Approximate values: calculated results with some random noise added.

The approximate r2SCAN+rVV10 with HSE06 band edges prediction for the hole barrier height of Mo (110) [Im-3m] deposited on BAs (110) [F-43m] (remark: this method failed a lab check: a barrier's change between two metals on one substrate) is 0.99 eV.
For a RhTe2/3C-SiC (110) Schottky junction (remark: this method failed its lab check), approximate r2SCAN with HSE06 band edges gives the hole barrier height as about 1.58 eV.
The hole barrier height for Ga3Ba on amorphous SiO2 (remark: a learned potential made the glass; doubtful), according to approximate r2SCAN with HSE06 band edges, is about 6.85 eV.
The entry for the Pb (110)–single-layer α-In2Se3 (octahedral In down) interface (remark: this method failed a lab check: a barrier's change between two contacts, against spectra) records the approximate r2SCAN+rVV10 with HSE06 band edges hole barrier height as about 1.7 eV.
With exchange and correlation described by approximate r2SCAN with HSE06 band edges, the hole barrier height for a MoRh3/GaN (000-1) Schottky junction (remark: this method failed its lab check) is 1.57 eV.
Approximate r2SCAN with HSE06 band edges puts the hole barrier height for a K/AlGaSb2 (001) Schottky junction (remark: this method failed a lab check: a barrier's change between two contacts on one III–V crystal; this method failed a lab check: a barrier's change between two nitrides or other such compounds on Si or Ge) at 0.6 eV.
For the ZrC (100)–single-layer ZrSe3 interface (remark: the sheet didn't stay whole; this method failed a lab check: a barrier's change between two contacts, against spectra), we find the approximate r2SCAN+rVV10 with HSE06 band edges hole barrier height to be about 0.9 eV.
What does approximate r2SCAN with HSE06 band edges give for the hole barrier height of a La5Si3/Si (001) Schottky junction, with Ir segregation (remark: this method failed its lab check)? about 0.52 eV.
